Machine-learning estimates, not calculations

ML-estimated hybrid DFT (HSE06) gives F_N-Hf_Ga in Ga1 N1 a binding energy of the complex for (F_N–Hf_Ga)^{•••} from F_N^{••} + Hf_Ga^{•} (positive = bound) of -1.07 eV. ML-estimated hybrid DFT (HSE06) gives B on Hf's site next to interstitial H in monoclinic HfO2 [P21/c] a binding energy of the complex for (B_Hf–H_i)′′′ from B_Hf′′ + H_i′ (positive = bound) of 0.69 eV. surrogate hybrid DFT (HSE06) gives Y_Ga-Co_i in beta-Ga2O3 a binding energy of the complex for neutral pair from neutral constituents (positive = bound) of 0.05 eV. ML-predicted hybrid DFT (HSE06) gives Li_Zr-Ti_Hf in ordered Hf0.5Zr0.5O2 [Pc, No. 7] (chemically ordered alloy) a binding energy of the complex for neutral pair from neutral constituents (positive = bound) of 0.35 eV.